Properties predicted by machine learning for materials that may not exist

crystal	symmetry	system	functional	remark	donor ionization energy (+/0) [eV]
Ga5Sc3O12	#230	vanadium substitutional on gallium	ML-DD-RSH-CAM	further charges may be stable	2.65
CdHgSeS	#160	point defect La_Hg	ML-r2SCAN+rVV10 with HSE06 band edges	further charges may be stable	0.00
Zn4Na2BaAs2P2	#194	point defect P_Na	ML-DFT-HSE06	further charges may be stable	0.85
GeAsSe	#52	point defect Br_Se	ML-r2SCAN+rVV10 with HSE06 band edges	further charges may be stable	0.74
silver aluminum telluride (AgAlTe2)	#122	point defect Hf_Al	ML-r2SCAN with HSE06 band edges	further charges may be stable	0.78
Ga2Zn6Ba4O13	#164	point defect O_i	ML-DFT-HSE06	further charges may be stable	3.08
LiNdSe2	#14	point defect F_Se	ML-DFT-HSE06	further charges may be stable; 4f levels left out	0.00
gallium vanadate (GaVO4)	#141	point defect O_i	ML-r2SCAN with HSE06 band edges	further charges may be stable	3.01
tin disulfide (SnS2)	#186	point defect As_Sn	ML-DFT-HSE06	further charges may be stable	0.88
lithium peroxide (Li2O2)	#12	point defect F_O	ML-DFT-HSE06	further charges may be stable	4.10
Zn2SrRaO2Se2	#156	point defect Mn_Zn	ML-DFT-HSE06	further charges may be stable	2.37
Ca2SrP2	#164	point defect Se_P	ML-DFT-HSE06	further charges may be stable	0.05
BiSb3O9	#63	point defect N_O	ML-r2SCAN with HSE06 band edges	further charges may be stable	3.02
Sn2Ra2As3P	#5	point defect Ru_Ra	ML-r2SCAN+rVV10 with HSE06 band edges	further charges may be stable	0.67
MgTi2O10P2	#14	point defect N_O	ML-DFT-HSE06	further charges may be stable	3.61
olivine-type Ca2SiSe4	-	point defect P_Si	ML-DD-RSH-CAM	further charges may be stable	1.57
copper tungsten sulfide (Cu2WS4)	#121	point defect Cr_Cu	ML-DFT-HSE06	further charges may be stable	1.75
ordered In0.5Ga0.5P	#115	point defect Si_Ga	ML-r2SCAN with HSE06 band edges	further charges may be stable	0.00
LuSrGe4N7	#186	point defect Vac_Sr	ML-DFT-HSE06	further charges may be stable	2.72
CdSnAsP	I212121	Se on P's site	ML-DFT-HSE06	further charges may be stable	0.00
MgBaSe2	#26	point defect Ba_Mg	ML-DD-RSH-CAM	further charges may be stable	2.68
HgAg2GeS4	#7	point defect La_Hg	ML-DFT-HSE06	further charges may be stable	0.01
lithium arsenate (Li3AsO4)	#15	point defect Li_i	ML-r2SCAN with HSE06 band edges	further charges may be stable	1.15
ordered W0.5Mo0.5Se2	#35	point defect H_i	ML-DD-RSH-CAM	further charges may be stable	0.41